Surrogate-model predictions

formula & method & remark & result \\
\hline
Pmc21 ScAlN2(110) [wurtzite (10-10)] on Fm-3m Rb2PtCl6(110) & ML-r2SCAN+rVV10 & - & work of separation per unit area 0.8 J/m2 \\
AgMg (110) bonded to MoN (10$\bar{1}$0) & ML-r2SCAN+rVV10 & this method has passed no lab check, and failed one on pairs that react & interface separation energy 2 J/m2 \\
La$_{2}$Sn$_{2}$O$_{7}$ (100)/NaLuS$_{2}$ (10$\bar{1}$4) stack & ML-r2SCAN+rVV10 & - & work of separation per unit area 1.2 J/m2 \\
P63/mmc C(0001) on Pm-3m MgAu(100) & ML-r2SCAN+rVV10 & - & work of separation per unit area 0.8 J/m2 \\
TaO$_{2}$ (101)/NbIr$_{3}$ (110) stack & ML-r2SCAN+rVV10 & - & work of separation per unit area 3.6 J/m2 \\
Cmcm Zr3AlN(021) on Pm-3m LaPb3(100) & ML-r2SCAN+rVV10 & - & work of separation per unit area 2.3 J/m2 \\
R-3m RbSmSe2(0001) on Fm-3m PbSe(100) & ML-r2SCAN+rVV10 & - & work of separation per unit area 0.2 J/m2 \\
NdGa$_{2}$ (0001)/MgS (100) stack & ML-r2SCAN+rVV10 & this method failed a lab check: work of separation & work of separation per unit area 1.1 J/m2 \\